Ca2SnSe4 (Pmmm) / ML-r2SCAN / r2SCAN high-frequency relative permittivity 6.45
amorphous Te0.43Si0.35Al0.22O1.89 / ML-r2SCAN (remark: a learned potential made the glass) / low-frequency dielectric constant 9.2
1L PdS2 supported on IrTe2 / ML-r²SCAN+rVV10 / unrelaxed work of adhesion 0.31 J m-2
V5RhK2 (P4/nmm) / ML-r2SCAN / bulk modulus 28.8 GPa
LiVMoO6 (Fdd2) / ML-r2SCAN / modulus of rigidity 24.5 GPa
In0.1875Ga0.8125As0.5P0.5/In0.125Al0.0625Ga0.8125As0.3125P0.6875 on GaAs(001) / ML-HSE06+SOC (remark: this method failed a lab check) / CBO (In0.125Al0.0625Ga0.8125As0.3125P0.6875 relative to In0.1875Ga0.8125As0.5P0.5) 0.15 eV
interface of AlGaAs (75% Al) with In0.8125Ga0.1875As0.0625P0.9375 (substrate: ZnSe(001)) / ML-HSE06+SOC (remark: this method failed a lab check) / VBO (Al0.75Ga0.25As relative to In0.8125Ga0.1875As0.0625P0.9375) -0.10 eV
O5SrAu5 (C2/m), (0 1 0)-oriented surface / ML-r2SCAN / electron work function 5.18 eV
Li2O(111) with a Cu(001) overlayer / ML-r²SCAN+rVV10 (remark: this method failed a lab check) / ideal work of separation 0.67 J m-2
K2Zn(H2P2O7)2·2H2O (P-1), O vacancy (V_O), at the defect's most favorable μ limit / ML-r²SCAN with HSE06 band edges (remark: further charges may be stable) / formation energy ΔE_f with the Fermi level at the center of the bandgap 1.78 eV
BNO4 (P212121), (1 1 1)-oriented surface / ML-r²SCAN+rVV10 / VBM depth below vacuum 8.44 eV
Ta5CuPb4WO21 (C2/m), (10-1) surface / ML-r2SCAN / VBM depth below vacuum 5.50 eV
VAu5BeSb3 (C2/m) / ML-r2SCAN / plasma frequency 3.38 eV
In3ClF2 (P4/nmm) / ML-r²SCAN+rVV10 / estimated electronic band gap 0.64 eV
interface of β-AlGaO3 with β-(Al0.375Ga0.625)2O3 (substrate: β-Al0.5In0.25Ga1.25O3(001)) / an ML model of a dielectric-dependent hybrid+SOC (remark: this method failed a lab check) / VBO (β-AlGaO3 relative to β-Al0.75Ga1.25O3) -0.05 eV
O3Zn3N (Fd-3m), (110) surface / ML-r2SCAN / surface energy σ 0.84 J m-2
MgZrPtAg (F-43m) / ML-r²SCAN, quasi-harmonic to first order / average linear CTE at 300 K (r2SCAN) 13.2 ×10⁻⁶ K⁻¹
amorphous tantalum silicon oxynitride (Si/(Ta+Si) = 0.24, N/(N+O) = 0.1) / ML-HSE06 (remark: a learned potential made the glass) / estimated bandgap with tail states 3.99 eV
Ba2Ca2Sb2O (P63/mmc), (10-12)-oriented surface, from the bulk band edges / ML-r2SCAN / VBM depth below vacuum 2.72 eV
LaPtSi2 (Cmcm), (1 1 0)-oriented surface / ML-r²SCAN+rVV10 / electron work function 2.98 eV
interface of β-(In0.125Ga0.875)2O3 with β-AlIn0.5Ga0.5O3 (substrate: β-AlIn0.25Ga0.75O3(010)) / an ML model of a dielectric-dependent hybrid+SOC (remark: this method failed a lab check) / VBO (β-In0.25Ga1.75O3 relative to β-AlIn0.5Ga0.5O3) 0.01 eV
BaCa7Se8O32 (Pm) / ML-r2SCAN / ion-clamped dielectric constant 2.80
BaMgSbF (P4/nmm) / ML-r2SCAN / ion-clamped dielectric constant 6.35
Na2SrCdAs2 (Pmc21) / ML-r²SCAN+rVV10 / electron effective mass 0.099 m_e
GaSb–a-Si0.8Al0.2O0.76N0.76 interface / ML-r²SCAN with hybrid band edges (remark: a learned potential made the glass; this method failed a lab check) / conduction band offset (Si0.8Al0.2O0.76N0.76 minus GaSb) 3.00 eV
amorphous Se0.28Ga0.26Sb0.25Te0.21 / ML-r²SCAN with HSE06's shift (remark: a learned potential made the glass; this method failed a lab check) / estimated optical band gap (Tauc) 0.88 eV
Rb2ZnH4 (Pnma), native Zn interstitial (Zn_i) / ML-HSE06 (remark: further charges may be stable) / (0/-1) acceptor level above the valence band 4.29 eV
LaIr2/GaAs(110) / ML-r2SCAN / interface energy 0.20 J m-2
titanite-type CaAlTaO5, Cr dopant on an Al site (Cr_Al) / ML-r²SCAN with HSE06 band edges (remark: further charges may be stable) / (0/-1) acceptor level above the valence band 4.67 eV
interface of MgSeTe (93.75% Te) with InSb (substrate: CdSe0.1875Te0.8125(110)) / ML-HSE06+SOC (remark: this method failed a lab check) / VBO (MgSe0.0625Te0.9375 relative to InSb) -1.59 eV
amorphous silicon zirconium oxynitride (Zr/(Si+Zr) = 0.09, N/(N+O) = 0.11) / ML-r²SCAN+rVV10 (remark: a learned potential made the glass) / Young's modulus 83 GPa
ZrGe on SiGe(110) / ML-r²SCAN with HSE06 band edges (remark: this method failed a lab check) / E_c − E_F at the interface 0.59 eV